Estimates, from a fitted model

Table. ML-estimated C_11 [GPa].
Al0.8Co6.32Mo0.088W0.792: 281
ZnBrF: 75
CaSnF6: 35.7
Nb0.765C0.1B1.9: 582
Sn0.96Hg0.04: 71
Fm-3m Ce0.08Ca0.92: 27.5
KBa2CoCl2F5: 84
Ba3Hg4P6S2O26: 98
BaBiPd2Pb: 93
Fm-3m Ag0.9Au0.1: 136
Al0.8Co6.32W0.748Fe0.132: 264
Sc4Si3: 193
ZnIn6S10: 94
In3Pt: 141
P63/mmc F: 6.7
Cs0.75Ca0.25: 4.76
Mo0.67V0.33: 390
LiS: 59
KCs2HoF6: 64
InC3N2: 41.1
LiAl3Br10: 15.1
Ca(HSe)2: 42.3
Ni2Ge: 233
Ba0.3Sr0.7O: 152
Ho2Ti2S7: 134
Tl2MoCl6: 26.6
Nb2.91SnC0.09: 243
V0.9Cr0.1: 258
W5GeSb2: 343
EuP0.9V0.1O4: 225
PtI: 48.8